Within ML-r²SCAN, La3Mn4Al11Ni2Pt2 in P-1 is found to have a mean atomic volume of 18 Å3/atom.